ML-r2SCAN predicts that a Co<sub>3</sub>Zn gate on a-Al<sub>2</sub>O<sub>3</sub> (remark: a learned potential made the glass) has a W<sub>sep</sub> (unrelaxed) of 1.14 J/m2.